Machine-learning estimates, not calculations

| Formula | Case | Theory | Remark | Transition level ε(2−/−) measured from the VBM [eV] |
|---|---|---|---|---|
| sapphire (Al2O3) | Ca_Al–W_Al | estimated HSE | shallow levels aren't counted | 6.97 |